All values below are estimates from a machine-learned model of what the named method would give, not calculations or measurements. Some random noise has been added.

Estimated segregation energy (final minus initial energy as the dopant leaves the semiconductor interior for the best interface site) for a single Ge atom replacing Si sitting between the Ti3Ga (relaxed from COD 1523233) film and the Si(111) surface (remark: an idealized interface) (ML-DFT (r2SCAN)): about 0.06 eV.
If ML-hybrid DFT (HSE06) is used for a Li–As defect pair (LiSi–AsSi) in zinc-blende Si0.5Ge0.5 (ordered alloy), the resulting binding energy (positive if they attract) (between neutral defects) is 1.4 eV.
We report the ML-DFT (r2SCAN) segregation energy (dopant energy at the best interface site minus that inside the semiconductor) for the TiNi2Ga/Si(001) interface with a substitutional Al atom (remark: an idealized interface) as about -1.17 eV.
For the Eb (energy released on pairing) for neutral defects of interstitial tantalum complexed with a vanadium-on-silicon substitution in zinc-blende Si0.5Ge0.5 (#216, an ordered alloy), ML-hybrid DFT (HSE06) yields 2.01 eV.
ML-DFT (r2SCAN) | Te substituting for Si sitting between the Na (bcc) film and the SiGe(001) surface (remark: an idealized interface) | dopant segregation energy (positive if the dopant prefers the semiconductor interior to every interface site) | -1.2 eV
The table lists the ML-DFT (r2SCAN) work of separation for the interface between Ru(0001) and SrO(001) (rock salt type) containing 11.9 N atoms per square nanometre (remark: not checked against measurements) as 0.4 J m⁻².
Note that the ML-DFT (r2SCAN) relaxed work of separation for the Ba(110)/MgSiN2(100) (β-NaFeO2 type) boundary decorated with N at 3.1 atoms per nm² (remark: not checked against measurements) is about 1.7 J m⁻².
Method: ML-hybrid DFT (HSE06); property: binding energy of the complex (energy cost of separating the pair) for neutral pair from neutral constituents; structure: the Se-Nb pair (Se_O–Nb_i) in monoclinic ZrO2; value: 0.18 eV.
Within ML-hybrid DFT (HSE06), the binding energy (positive if they attract) (between neutral defects) for Ag on Ge's site next to La on Si's site in zinc-blende SiGe (F-43m, an ordered alloy) comes to 1.75 eV.
